Machine-learning estimates, not calculations

beta-Ga2O3 in C2/m, Si on O's site next to interstitial Cu; ML-hybrid DFT (HSE06); binding energy (positive if bound) for Si_O⁰ + Cuᵢ¹⁺ -> (Si_O-Cuᵢ)¹⁺ 0.75 eV
cubic boron monoarsenide in F-43m, no. 216, silicon-for-arsenic substitution paired with a barium-for-boron substitution; estimated hybrid DFT (HSE06); binding energy (positive if bound) for Ba_B⁰ + Si_As¹⁻ -> (Ba_B-Si_As)¹⁻ 0.39 eV
θ-aluminum(III) oxide in C2/m, no. 12, carbon-for-aluminum substitution paired with a beryllium-for-aluminum substitution; surrogate hybrid DFT (HSE06); binding energy (positive if bound) for p-type limit, EF = Ev 0.18 eV
HfO2 in Pca21, Cd on Hf's site next to Sc on Hf's site; ML-estimated hybrid DFT (HSE06); binding energy (positive if bound) for neutral pair from neutral constituents 0.73 eV
diamond (carbon), substitutional vanadium paired with substitutional tin; estimated hybrid DFT (HSE06); binding energy (positive if bound) for Sn_C⁰ + vanadium_C⁰ -> (Sn_C-vanadium_C)⁰ -0.23 eV
4H-carborundum, nitrogen interstitial paired with a silver-for-silicon substitution; ML-hybrid DFT (HSE06); binding energy (positive if bound) for neutral pair from neutral constituents 1.86 eV
bromellite (beryllium monoxide), sulfur-for-oxygen substitution paired with a carbon-for-beryllium substitution; estimated hybrid DFT (HSE06); binding energy (positive if bound) for C_Be⁰ + S_O⁰ -> (C_Be-S_O)⁰ 1.74 eV
diamond-cubic germanium, substitutional chlorine paired with substitutional carbon; ML-hybrid DFT (HSE06); binding energy (positive if bound) for C_Ge⁰ + Cl_Ge²⁺ -> (C_Ge-Cl_Ge)²⁺ 0.72 eV
zinc-blende CdTe in F-43m, Ag on Cd's site next to Mg on Cd's site; estimated hybrid DFT (HSE06); binding energy (positive if bound) for neutral pair from neutral constituents 0.05 eV
magnesium monoxide in Fm-3m, no. 225, scandium-for-magnesium substitution paired with a phosphorus-for-oxygen substitution; ML-predicted hybrid DFT (HSE06); binding energy (positive if bound) for neutral pair from neutral constituents 4.25 eV
fluorite calcium difluoride, nitrogen-for-fluorine substitution paired with a manganese-for-calcium substitution; estimated hybrid DFT (HSE06); binding energy (positive if bound) for Mn_Ca¹⁺ + N_F¹⁺ -> (Mn_Ca-N_F)²⁺ 1.14 eV
zircon (ZrSiO₄), tin-for-zirconium substitution paired with a rhenium-for-zirconium substitution; ML-predicted hybrid DFT (HSE06); binding energy (positive if bound) for neutral pair from neutral constituents 0 eV
bixbyite diindium trioxide, phosphorus-for-oxygen substitution paired with a boron-for-indium substitution; ML-estimated hybrid DFT (HSE06); binding energy (positive if bound) for B_In⁰ + P_O¹⁻ -> (B_In-P_O)¹⁻ 1.21 eV
2H-moly disulfide in P6₃/mmc, no. 194, copper interstitial paired with an indium-for-molybdenum substitution; ML-predicted hybrid DFT (HSE06); binding energy (positive if bound) for EF = Ev + Eg/2 0.99 eV
ZB indium monophosphide, molybdenum-for-indium substitution paired with a chlorine-for-phosphorus substitution; ML-estimated hybrid DFT (HSE06); binding energy (positive if bound) for Cl_P¹⁺ + Mo_In⁰ -> (Cl_P-Mo_In)¹⁺ 1.21 eV
2H-tungsten(IV) sulfide in P6₃/mmc, no. 194, manganese interstitial paired with a lutetium-for-tungsten substitution; ML-predicted hybrid DFT (HSE06); binding energy (positive if bound) for n-type limit, EF = Ec 0.42 eV
sphalerite zinc telluride, copper interstitial paired with a sulfur-for-tellurium substitution; surrogate hybrid DFT (HSE06); binding energy (positive if bound) for neutral pair from neutral constituents 0.27 eV
zinc-blende ZnSe in F-43m, no. 216, scandium-for-zinc substitution paired with an iodine-for-selenium substitution; surrogate hybrid DFT (HSE06); binding energy (positive if bound) for I_Se¹⁺ + Sc_Zn¹⁺ + 2 e⁻ -> (I_Se-Sc_Zn)⁰ -0.17 eV
rutile tin(IV) oxide, phosphorus-for-tin substitution paired with a nitrogen-for-oxygen substitution; ML-estimated hybrid DFT (HSE06); binding energy (positive if bound) for N_O¹⁻ + P_Sn¹⁺ -> (N_O-P_Sn)⁰ 0.87 eV
rutile germanium(IV) oxide, manganese interstitial paired with a manganese interstitial; surrogate hybrid DFT (HSE06); binding energy (positive if bound) for neutral pair from neutral constituents 1.28 eV
rhombohedral lanthanum aluminium oxide in R-3c, no. 167, yttrium-for-aluminum substitution paired with a gallium-for-aluminum substitution; estimated hybrid DFT (HSE06); binding energy (positive if bound) for EF = Ev + Eg/2 0.03 eV
zinc-blende gallium monoarsenide, lithium interstitial paired with a fluorine-for-arsenic substitution; ML-hybrid DFT (HSE06); binding energy (positive if bound) for F_As²⁺ + Liᵢ¹⁺ -> (F_As-Liᵢ)³⁺ -0.39 eV
cuprite red copper oxide, chlorine interstitial paired with a gallium-for-oxygen substitution; ML-estimated hybrid DFT (HSE06); binding energy (positive if bound) for Ga_O¹⁺ + Clᵢ¹⁻ -> (Ga_O-Clᵢ)⁰ 1.28 eV
diamond cubic elemental silicon, substitutional tantalum paired with substitutional nitrogen; ML-estimated hybrid DFT (HSE06); binding energy (positive if bound) for neutral pair from neutral constituents 1.98 eV
tetragonal strontium titanium trioxide, iron-for-titanium substitution paired with a boron-for-titanium substitution; ML-estimated hybrid DFT (HSE06); binding energy (positive if bound) for B_Ti¹⁻ + Fe_Ti¹⁺ -> (B_Ti-Fe_Ti)⁰ 0.17 eV
rutile titanium(IV) oxide in P4₂/mnm, no. 136, lithium interstitial paired with a lithium-for-titanium substitution; surrogate hybrid DFT (HSE06); binding energy (positive if bound) for Li_Ti¹⁻ + Liᵢ¹⁺ -> (Li_Ti-Liᵢ)⁰ 0.4 eV
wurtzite ZnO in P63mc, Cd on Zn's site next to a vacancy of Zn; estimated hybrid DFT (HSE06); binding energy (positive if bound) for neutral pair from neutral constituents 0.45 eV
w-aluminium nitride, iron interstitial paired with a zirconium-for-aluminum substitution; ML-estimated hybrid DFT (HSE06); binding energy (positive if bound) for Zr_Al¹⁺ + Feᵢ⁰ -> (Zr_Al-Feᵢ)¹⁺ 0.56 eV
low quartz (silicon(IV) oxide), sodium-for-silicon substitution paired with a magnesium-for-silicon substitution; ML-estimated hybrid DFT (HSE06); binding energy (positive if bound) for Mg_Si⁰ + Na_Si¹⁻ -> (Mg_Si-Na_Si)¹⁻ 3.98 eV
BN in F-43m, interstitial F next to interstitial H; estimated hybrid DFT (HSE06); binding energy (positive if bound) for neutral pair from neutral constituents 4.95 eV
wurtzite GaN in P63mc, F on N's site next to interstitial Li; surrogate hybrid DFT (HSE06); binding energy (positive if bound) for F_N²⁺ + Liᵢ¹⁺ -> (F_N-Liᵢ)³⁺ -1.01 eV
baddeleyite (zirconium(IV) oxide), zinc-for-zirconium substitution paired with a sodium-for-zirconium substitution; estimated hybrid DFT (HSE06); binding energy (positive if bound) for neutral pair from neutral constituents 1.67 eV